Q: What does ML-r2SCAN+rVV10 give for C8H16N2O6S [C2/c]?
A: The CBM effective mass is 7 m0.

Task: estimate the ML-DFT-r2SCAN result for the (010) surface of Eu2Cu(SO4)2(PtO3)2 [P-1].
Answer: E_surf 0.6 J/m2